Output of a DFT surrogate for materials that may not exist (not calculations)

We ran ML-r2SCAN+rVV10 with HSE06 band edges on Cu(111)/α-cristobalite-structured SiO2(101) and found that its φBn is 3.90 eV.